Estimates, from a fitted model

compound | ML-estimated band gap [electronvolts]
NaH3(SO3)2: 6.66
Cs3MoO4F: 4.45
Ti3H6C8S2O20: 2.99
Tm2CdTe4: 1.16
C2/c TlZnAsS3: 2.21
Mg2AlH7Pd: 2.54
MgAg2SnS4: 2.17
AlNaSe0.92Rh0.08S: 2.84